{"compound": "Sr3Ga5", "space_group": "Cmcm", "method": "ML-r²SCAN", "interband part of Im ε(ω) at a photon energy of 0.5 eV": 26.1}